{"formula": "amorphous B33.6Ta4.6O61.8", "xc": "ML-r²SCAN", "remark": "a learned potential made the glass", "static relative permittivity εr": 4.97}
{"formula": "O3S3Si2Ti", "sg": "P213", "xc": "ML-r²SCAN", "formation enthalpy [eV/atom]": -2.00}
{"formula": "AuZnY", "sg": "F-43m", "case": "(110) surface", "xc": "ML-r²SCAN", "vacuum work function [eV]": 3.49}
{"formula": "crystalline Zr3Hf on an amorphous SiO2 substrate", "xc": "ML-r²SCAN", "remark": "a learned potential made the glass; this method failed a lab check", "effective gate work function φm,eff [eV]": 3.63}
{"formula": "SiO2(10-10) [P3221] contacted by Cu(110) [Fm-3m]", "xc": "ML-r2SCAN+rVV10 with HSE06 band edges", "remark": "this method failed a lab check", "barrier height ΦBn [eV]": 3.88}
{"formula": "Al4Ga2Lu3N9Ni6Y6", "sg": "I4/mmm", "case": "Al_Ni + Ni_Al antisite pair, charge: 0", "xc": "ML-r²SCAN", "formation energy of a pair of neighbouring anti-site defects [eV]": 1.73}
{"formula": "O32Sn7Sr16Zr", "sg": "Pm", "xc": "ML-r2SCANh", "formation enthalpy [eV/atom]": -2.73}
{"formula": "ZnHPO3", "sg": "Cc", "xc": "ML-r2SCAN+rVV10", "shear modulus [GPa]": 19.9}
{"formula": "NiW on an amorphous HfSiO4 substrate", "xc": "ML-r²SCAN", "remark": "a learned potential made the glass; this method failed a lab check", "effective gate work function φm,eff [eV]": 4.42}
{"formula": "Ca8Ga7IrSn8 (111) surface", "sg": "F-43m", "xc": "ML-RPBE", "DFT-RPBE adsorption energy E_ads of H [eV]": -0.41}
{"formula": "TiO2-terminated SrTiO3(001) (cubic perovskite structure) covered by Ag(001)", "xc": "ML-r2SCAN+rVV10 with HSE06 band edges", "barrier height ΦBn [eV]": 0.20}
{"formula": "amorphous GeTeS (atomic ratio Ge:Te:S = 30:48:22)", "xc": "ML-r2SCAN+rVV10", "remark": "a learned potential made the glass", "Young's modulus E [GPa]": 20.4}